crystal  space group  functional  cohesive energy [eV/atom]
NaSrBr3  P21/m, monoclinic  ML-r2SCAN+rVV10  3.62
Cu2GeTe2  P63/mmc, hexagonal  ML-r2SCAN+rVV10  3.44
Pd5AuGe  P4/mmm, tetragonal  ML-DFT-r2SCAN  4.24
Y3Mg4Al4  Immm, orthorhombic  ML-DFT-r2SCAN  3.30